Estimated by a model fitted to DFT

{"compound": "HfO2", "space_group": "Pca21", "system": "Hf on O's site next to a vacancy of O", "method": "surrogate HSE06", "remark": "shallow levels aren't counted", "(2+/+) defect level below the bottom of the conduction band [eV]": 2.3}
{"compound": "Si-I", "system": "complex of the C interstitial and the Mn interstitial (C_i–Mn_i)", "method": "surrogate HSE06", "remark": "shallow levels aren't counted", "(+/0) defect level below the bottom of the conduction band [eV]": 0.3}
{"compound": "β-Ga2O3", "system": "complex of a C-for-Ga substitution and a Mo-for-Ga substitution (C_Ga–Mo_Ga)", "method": "ML-HSE06", "remark": "shallow levels aren't counted", "(4+/3+) defect level below the bottom of the conduction band [eV]": 2.9}
{"compound": "4H-SiC", "system": "complex of a P-for-Si substitution and a S-for-Si substitution (P_Si–S_Si)", "method": "estimated HSE06", "remark": "shallow levels aren't counted", "(2+/+) defect level below the bottom of the conduction band [eV]": 1.55}
{"compound": "low quartz (SiO2)", "system": "complex of a Cd-for-Si substitution and a Sb-for-Si substitution (Cd_Si–Sb_Si)", "method": "estimated HSE06", "remark": "shallow levels aren't counted", "(0/-) defect level below the bottom of the conduction band [eV]": 5.68}
{"compound": "rutile TiO2", "system": "complex of a W-for-Ti substitution and an Y-for-Ti substitution (W_Ti–Y_Ti)", "method": "surrogate HSE06", "remark": "shallow levels aren't counted", "(-/2-) defect level below the bottom of the conduction band [eV]": 0.02}
{"compound": "monoclinic ZrO2", "system": "complex of a B-for-Zr substitution and the Cu interstitial (B_Zr–Cu_i)", "method": "ML-predicted HSE06", "remark": "shallow levels aren't counted", "(3+/2+) defect level below the bottom of the conduction band [eV]": 4.86}